Estimated by a model fitted to DFT

{"formula": "zinc blende GaAs", "sg": "F-43m", "case": "(As_Ga–Sc_Ga) defect complex", "xc": "surrogate hybrid DFT (HSE06)", "binding energy of the complex (neutral pair from neutral constituents, > 0 is attractive) [eV]": 0.12}
{"formula": "monoclinic ZrO2", "sg": "P21/c", "case": "C on O's site next to interstitial Cr", "xc": "ML-predicted hybrid DFT (HSE06)", "binding energy of the complex (C_O⁺³ + Cr_i⁺¹ → (C_O–Cr_i)⁺⁴, > 0 is attractive) [eV]": 0.44}
{"formula": "wurtzite AlN", "sg": "P6_3mc", "case": "(C_Al–Fe_Al) defect complex", "xc": "ML-estimated hybrid DFT (HSE06)", "binding energy of the complex (C_Al⁺¹ + Fe_Al⁺¹ → (C_Al–Fe_Al)⁺², > 0 is attractive) [eV]": 0.16}
{"formula": "orthorhombic HfO2", "sg": "Pca2_1", "case": "(Mg_Hf–O_i) defect complex", "xc": "estimated hybrid DFT (HSE06)", "binding energy of the complex (n-type limit, EF = Ec, > 0 is attractive) [eV]": -0.19}